Estimated by a model fitted to DFT

compound; method; remark; ideal work of separation (W_sep) [J/m²]
Fm-3m ThGe(100) on Im-3m Li(110); ML-r2SCAN+rVV10; -; 1.37
film of hexagonal NiAs(10-10) on trigonal GaAsO4(01-12); ML-r2SCAN+rVV10; this method failed a lab check: work of separation; 0.65
film of β′-TaRu(101) on D8m V5Si3(100); ML-r2SCAN+rVV10; -; 4.68
film of cubic LaRu2(100) on cubic ScB12(100); ML-r2SCAN+rVV10; -; 4.45
R-3m PtCoO2(01-12) on Fm-3m Mg2Si(110); ML-r2SCAN+rVV10; this method failed a lab check: work of separation; 2.29
Fm-3m Pd(110) on I4/mcm Fe2B(101); ML-r2SCAN+rVV10; -; 3.71
film of cubic ScPd3(111) on rhombohedral SrNiF6(11-20); ML-r2SCAN+rVV10; this method failed a lab check: work of separation; 3
F-43m CdS(110) on P4/nmm LaCuOSe(102); ML-r2SCAN+rVV10; -; 0.75
Im-3m V(100) on P21/c Co2Al9(001); ML-r2SCAN+rVV10; -; 4.42
film of CsCl-type NdCd(100) on tetragonal Cu2CdSiTe4(001); ML-r2SCAN+rVV10; this method failed a lab check: work of separation; 2.15
Imm2 Cu2SnTe3(010) on R-3m HgIn(10-14); ML-r2SCAN+rVV10; -; 0.73
Pnma Ni3B(001) on P63/mmc Tm(10-11); ML-r2SCAN+rVV10; -; 4.29
film of cubic LaNi2(100) on hexagonal BaAg5(11-21); ML-r2SCAN+rVV10; -; 2
Im-3m W(110) on P6/mmm BaAg5(0001); ML-r2SCAN+rVV10; -; 2.89
film of rhombohedral RhF3(0001) on rhombohedral AlF3(0001); ML-r2SCAN+rVV10; -; 0.75
film of cubic ZrIr3(100) on tetragonal ThOS(001); ML-r2SCAN+rVV10; this method failed a lab check: work of separation; 2.95
film of α-SrTa2O6(101) on orthorhombic CuSbS2(001); ML-r2SCAN+rVV10; -; 0.68
film of orthorhombic PdSi(111) on rutile IrO2(110); ML-r2SCAN+rVV10; -; 2.93
R-3m PtCoO2(0001) on P-3m1 CaI2(0001); ML-r2SCAN+rVV10; this method failed a lab check: work of separation; 1.16
film of cubic Mg2Ge(110) on chalcopyrite AgGaTe2(110); ML-r2SCAN+rVV10; -; 1.38
film of orthorhombic Pt3Ge2(100) on cubic PbS(110); ML-r2SCAN+rVV10; this method failed a lab check: work of separation; 1.6
film of cubic Ca(110) on face-centered cubic Ag(100); ML-r2SCAN+rVV10; -; 1.63
film of orthorhombic Cu3Ge(001) on tetragonal BaO2(001); ML-r2SCAN+rVV10; this method failed a lab check: work of separation; 0.73
film of trigonal SrSb2O6(10-12) on tetragonal SnO(001); ML-r2SCAN+rVV10; -; 0.74